compound	symmetry	theory	estimated derivative of the smallest direct gap with respect to ln V [eV]
VLiP₂O₇	C2, No. 5	ML-r2SCAN+U	-0.03
Ra3Ni2O7	Cmc21	ML-r2SCAN+U	-0.08
Ti₂F₇ (titanium fluoride)	P6₃mc, No. 186	ML-r2SCAN+U	0.73
CuCsBrCl₂	R3̄m, No. 166	ML-r2SCAN+rVV10	1.73
La₅MgRe₃O₁₆ (lanthanum magnesium rhenium oxide)	P1̄, No. 2	ML-DFT-r2SCAN	0.55
K₂TiMo₃O₁₂ (potassium titanium molybdenum oxide)	Amm2, No. 38	ML-DFT-r2SCAN	0.26
Cs₃GeS₃	Immm, No. 71	ML-r2SCAN+rVV10	-0.95
In₃BePSe₄	P1, No. 1	ML-r2SCAN+rVV10	-1.88
C₁₄H₈Mn₂WN₁₂	P1̄, No. 2	ML-r2SCAN+rVV10	3.64
Tl₂Si₂Se₅	Cmcm, No. 63	ML-DFT-r2SCAN	2.32
Ca8Zn7Pd3O21	P21/m	ML-DFT-r2SCAN	-0.25
Cs3HTe2O8	C2/c	ML-DFT-r2SCAN	-0.58
C₆H₆SrN₈O₄	C2/c, No. 15	ML-r2SCAN+rVV10	1.27
Na2Ca2Si5O13	P-1	ML-DFT-r2SCAN	-4.02
Cu₅Co₇La₇Ba₁₄O₃₉	P2/m, No. 10	ML-r2SCAN+U	0.68
KIr₁₂Br₂₅ (potassium iridium bromide)	P1̄, No. 2	ML-r2SCAN+rVV10	0.62
Ba₈Be₃CoN₇ (barium beryllium cobalt nitride)	P2₁2₁2₁, No. 19	ML-DFT-r2SCAN	0.02
Li3Zn2Be8B3O16	P-4	ML-DFT-r2SCAN	-7.08
H₁₉C₁₆SN₈O₆	P1̄, No. 2	ML-r2SCAN+rVV10	0.44
RhCuP₂O₇	P3̄c1, No. 165	ML-r2SCAN+rVV10	-0.72
Ba₂As₃I	C2/c, No. 15	ML-DFT-r2SCAN	0.50
RbKCaCl₄ (rubidium potassium calcium chloride)	P2₁3, No. 198	ML-r2SCAN+rVV10	-3.54
Ba2PbOF6	Cc	ML-DFT-r2SCAN	-1.58
Pd₂MnO₆ (palladium manganese oxide)	P1̄, No. 2	ML-r2SCAN+rVV10	0.33
Zn₂MnNbO₆ (zinc manganese niobium oxide)	P1, No. 1	ML-r2SCAN+U	3.68
C₂₈H₂₈CoBr₂O₁₂	P1̄, No. 2	ML-r2SCAN+rVV10	0.94
Tl2SnBi6As12O30	P-1	ML-DFT-r2SCAN	1.34
LiCrSe₂ (lithium chromium selenide)	P3̄m1, No. 164	ML-DFT-r2SCAN	-0.34
Li₄MnO₃ (lithium manganese oxide)	P6₃/mmc, No. 194	ML-r2SCAN+U	-1.45
Sc₆NO₈F₅	Cc, No. 9	ML-DFT-r2SCAN	-0.49
C₆H₆Lu₂S₄	Pc, No. 7	ML-r2SCAN+rVV10	1.33